According to ML-r²SCAN, HfMnRh4Zn2 in P4/mmm has a plasma frequency ωp of 3.22 eV.
According to ML-r2SCAN+rVV10, TiGeBi in Cmcm has a plasma frequency ωp of 3.87 eV.
According to ML-r²SCAN, Zr2Ni2Zn3 in C2/m has a plasma frequency ωp of 3.76 eV.
At the ML-r2SCAN+rVV10 level, Sr6Bi2NO in Fm-3m shows a plasma frequency ωp of 2.91 eV.
At the ML-r²SCAN level, Mn2Pd7Ir2 in R3m shows a plasma frequency ωp of 3.55 eV.
At the ML-r²SCAN level, Nb5Mn4Pd in I4/mmm shows a plasma frequency ωp of 3.49 eV.
According to ML-r²SCAN, Ba2Pt3RuO12 in R-3m has a plasma frequency ωp of 1.27 eV.
According to ML-r²SCAN, Zr4Al3Ga3PdAu in Cmmm has a plasma frequency ωp of 2.87 eV.
According to ML-r²SCAN, YCoSi in Pnma has a plasma frequency ωp of 2.00 eV.
According to ML-r²SCAN, CoRuAl2 in P4/mmm has a plasma frequency ωp of 4.96 eV.
At the ML-r²SCAN level, Zr4TiAl3 in Pmma shows a plasma frequency ωp of 2.20 eV.
At the ML-r²SCAN level, Rh5Zn4Sn in P4/mmm shows a plasma frequency ωp of 5.14 eV.
At the ML-r²SCAN level, Hf2CrGa in P4/mmm shows a plasma frequency ωp of 3.52 eV.
According to ML-r²SCAN, La2InGa2GePd2 in R-3m has a plasma frequency ωp of 3.75 eV.
At the ML-r²SCAN level, BaSrSnGe in I-4m2 shows a plasma frequency ωp of 1.78 eV.
According to ML-r²SCAN, Mg5V3N8 in R-3m has a plasma frequency ωp of 2.19 eV.
According to ML-r²SCAN, Fe2Ni2Ga in C2/m has a plasma frequency ωp of 5.81 eV.
According to ML-r²SCAN, Mg2FeIr2 in C2/m has a plasma frequency ωp of 3.02 eV.
According to ML-r²SCAN, MgPd8Ni2 in C2/m has a plasma frequency ωp of 3.99 eV.
At the ML-r²SCAN level, Sr3Al7AgSn2Au9 in Pmm2 shows a plasma frequency ωp of 4.51 eV.
At the ML-r2SCAN, from the Fermi surface level, Co2Cu5Pd12Rh5 in Pca2_1 shows a mean intraband plasma frequency of 3.95 eV.
At the ML-r²SCAN level, Hf5Pb2C4 in P-3m1 shows a plasma frequency ωp of 4.08 eV.
According to ML-r²SCAN, Sc4MnZn2Ga4Ag8 in R3m has a plasma frequency ωp of 3.69 eV.
At the ML-r²SCAN level, Sr2Au7Bi in P-4m2 shows a plasma frequency ωp of 3.94 eV.
At the ML-r²SCAN level, Y3Mg9Zn2Pt10 in P2/m shows a plasma frequency ωp of 4.04 eV.
According to ML-r²SCAN, Nb6IrSb in Pm-3 has a plasma frequency ωp of 2.90 eV.
At the ML-r²SCAN level, Sc2ZnIr4Ga in R-3m shows a plasma frequency ωp of 4.91 eV.
According to ML-r²SCAN, Ca4Mg3Ga2Rh4 in Cm has a plasma frequency ωp of 3.25 eV.
According to ML-r²SCAN, Zn4VAg2 in R-3m has a plasma frequency ωp of 3.97 eV.
At the ML-r2SCAN+rVV10 level, Sr2La18YSe18 in P-1 shows a plasma frequency ωp of 3.46 eV.
At the ML-r²SCAN level, Sr5Al5Si in P-6m2 shows a plasma frequency ωp of 2.37 eV.
At the ML-r²SCAN level, Ga27Cu2Si4Ge3 in C2/m shows a plasma frequency ωp of 4.52 eV.